Estimates for ideal, clean interfaces

film of PrN(100) [Fm3̄m] on B₆P(011̄2) [R3̄m] / ML-predicted r2SCAN+rVV10 / work of separation 1.73 J m-2
film of LaYO₃(001) [Pnma] on B₆As(101̄1) [R3̄m] / ML-predicted r2SCAN+rVV10 / work of separation 1.96 J m-2
film of NdCd(110) [Pm3̄m] on Ni₂Si(100) [Pnma] / ML-predicted r2SCAN+rVV10 / work of separation 3.14 J m-2
C2/m Ga4GeO8(001) on Pnnm CaCl2(010) / ML-predicted r2SCAN+rVV10 / work of separation 0.66 J m-2
film of Ni₃Si(100) [Pm3̄m] on MgF₂(100) [P4₂/mnm] / ML-predicted r2SCAN+rVV10 (remark: this method failed a lab check: work of separation) / work of separation 0.57 J m-2
film of SrPd₂(111) [Fd3̄m] on InGaO₃(0001) [P6₃/mmc] / ML-predicted r2SCAN+rVV10 (remark: this method failed a lab check: work of separation) / work of separation 1.82 J m-2
Pmc21 ScAlN2(110) [wurtzite (10-10)] on R3m BaTiO3(11-20) / ML-predicted r2SCAN+rVV10 / work of separation 1.53 J m-2
film of Ta(100) [Im3̄m] on Co(111) [Fm3̄m] / ML-predicted r2SCAN+rVV10 / work of separation 4.26 J m-2
film of In(001) [I4/mmm] on Sc₃InN(110) [Pm3̄m] / ML-predicted r2SCAN+rVV10 / work of separation 1.78 J m-2
film of ZrNi₃(0001) [P6₃/mmc] on In(101) [I4/mmm] / ML-predicted r2SCAN+rVV10 / work of separation 2.59 J m-2
film of Al(110) [Fm3̄m] on Zr₃Te(100) [I4̄] / ML-predicted r2SCAN+rVV10 / work of separation 2.74 J m-2
Tl(0001)/NiSi(111) stack / ML-predicted r2SCAN+rVV10 (remark: this method has passed no lab check, and failed one on pairs that react) / work of separation 1.47 J m-2